Learned estimates of DFT results

With ML-r2SCAN meta-GGA, we obtain for F₈SnTe₃ [Ia3̄] an average electron effective mass of 1.53 m₀. Calculations on Mg2ScSbN4 [P2/c] with ML-r2SCAN and r2SCAN+rVV10 yield a static dielectric constant κ of 23.2. Calculations on Ba₉O₂₃S₈Sn₆Zr₅ [Cmmm] with ML-r2SCAN+rVV10 yield a predicted VBM–CBM gap of 1.91 eV. Calculations on the (10-1) surface of CsAcSnSe3 [P21/m] with ML-r2SCAN+rVV10 yield a surface formation energy of 0.32 J/m2. Calculations on non-crystalline Lu–Si–Ta–O (14.1 at.% Lu, 12.4 at.% Si, 7.9 at.% Ta and 65.6 at.% O) with ML-r2SCAN+rVV10 (remark: a learned potential made the glass) yield a mass density (ρ) of 6.42 g/cc. Calculations on ZnAl2SiN4 [Pmn21] with ML-G0W0 with spin-orbit coupling yield a predicted VBM–CBM gap of 5.83 eV. With ML-r2SCAN, averaged at 300 K, over all directions, we obtain for CdCl₂S₄SrY₂ [Pnma] a direction-averaged hole mass of 1.36 m₀. Calculations on non-crystalline SiC₀.₀₆₅N₀.₂₃₄ (density 2.341 g/cm³) with ML-r2SCAN+rVV10 (remark: a learned potential made the glass) yield a formation energy per atom (E_form) of -0.05 eV per atom. Calculations on amorphous Zr37Ni32Ba31 oxide with ML-r2SCAN meta-GGA (remark: a learned potential made the glass) yield an ε_s of 16.3. With ML-RPBE, we obtain for the (0001) surface of KN₂O₃Ti₄ [P6̄m2] an adsorption energy of atomic carbon at the GGA-RPBE level of 4.32 eV. Calculations on PaRb₄Se₈Y₃ [R3̄m] with ML-HSE06 hybrid DFT yield a predicted VBM–CBM gap of 0.00 eV. With ML-r2SCAN meta-GGA, we obtain for Ga₃O₁₆Si₂Ti₃ [C2] a static dielectric constant κ of 16.0.